Within ML-r2SCAN+rVV10, a K(110)/SnO2(101) (rutile structure) stack (remark: this method failed a lab check) is found to have a work of adhesion (limited to the metal's work of cohesion) of 0.314 J/m².
Within ML-r2SCAN+rVV10, an AgMg(110)/SiO2(111) (α-cristobalite structure) stack (remark: this method failed a lab check) is found to have a work of adhesion (limited to the metal's work of cohesion) of 0.79 J/m².
Within ML-r2SCAN+rVV10, TiAl(101) on YAlO3(010) (orthorhombic perovskite structure) (remark: this method failed a lab check) is found to have a work of adhesion (limited to the metal's work of cohesion) of 2.59 J/m².
a Bi(0001)/Ti-terminated Ti2GaC(0001) (211 MAX structure) stack was studied in ML-r2SCAN+rVV10 (remark: this method failed a lab check), where its work of adhesion (limited to the metal's work of cohesion) equals 0.60 J/m².
Re(0001) on CaF2(110) (fluorite structure) was studied in ML-r2SCAN+rVV10 (remark: this method failed a lab check), where its work of adhesion (limited to the metal's work of cohesion) equals 0.58 J/m².
a Pb(111)/Na2O(111) (antifluorite structure) stack was studied in ML-r2SCAN+rVV10 (remark: this method failed a lab check), where its work of adhesion (limited to the metal's work of cohesion) equals 0.395 J/m².
an Al(111)/CoSi2(110) (fluorite structure) stack was studied in ML-r2SCAN+rVV10 (remark: this method failed a lab check), where its work of adhesion (limited to the metal's work of cohesion) equals 2.01 J/m².
Within ML-r2SCAN+rVV10, a Mo(110)/C(001) (diamond structure) stack (remark: this method failed a lab check) is found to have a work of adhesion (limited to the metal's work of cohesion) of 4.62 J/m².